Estimates, from a fitted model

# ML-estimated electron affinity χ [electron volts]; ML-estimated volume modulus [GPa]
CH$_6$SeAuCl$_3$ is 3.8 11.1
Cs3NdAlBr9 is 1.9 12.9
Ba3Sr2V2S10 is 3.7 38.0
CF$_3$ is 2.4 6.6
BaTl$_2$SnSe$_4$ is 3.9 23.4
Cs$_2$Se is 0.47 13.8
Na4S7Tl2Zn2 is 3.4 29.8
K2SeI6 is 4.0 14.0
CsBa2As2F15 is 2.8 25.0
Sr$_{0.6}$Ba$_{0.4}$O is 0.66 83
BaTl2SnS4 is 3.4 25.2
ZrSnH$_6$Br$_3$N is 3.5 14.3
SbF5 is 5.2 14.2
W$_{0.1}$Mo$_{0.9}$S$_2$ is 4.2 54
Na$_{0.92}$K$_{0.08}$Br is 0.8 20.0
CsAg is 1.7 8.7